Estimated by a model fitted to DFT

At the ML-predicted r2SCAN+rVV10 level, the Fm-3m Au(111)/R-3m PtTe(0001) interface shows an interface separation energy of 1.1 J/m2.
At the ML-predicted r2SCAN+rVV10 level, the I4/mcm Zr₂Ni(110)/Pnnm NiSb₂(101) interface shows an interface separation energy of 3 J/m2.